Calculated results with some random noise added

Within approximate HSE06, a Zr<sub>Hf</sub>-Sr<sub>Hf</sub> pair in monoclinic HfO<sub>2</sub> (remark: the host may rearrange around Sr_Hf(0)) is found to have a complex binding energy (energy released on pairing) for Sr<sub>Hf</sub> (q = 0) + Zr<sub>Hf</sub> (q = 0) → (Sr<sub>Hf</sub>-Zr<sub>Hf</sub>) (q = 0) of -0.46 eV.